Values estimated by a neural network for materials that may not exist (not simulated directly):

formula	functional	electron barrier height [eV]
Cd(0001)/BiOCl(001) stack	ML-r2SCAN+rVV10 with HSE06 band edges	-0.17